Estimates from a network trained on simulations for real and hypothetical materials (not first-principles results):

Calculations on Al2VCl8 (space group C2/c) with ML-r²SCAN+U+rVV10 yield a B<sub>0</sub> of 12.6 GPa.
Calculations on V<sub>2</sub>MoSn intermetallic (space group P4/mmm) with ML-r2SCAN yield a B<sub>0</sub> of 173 GPa.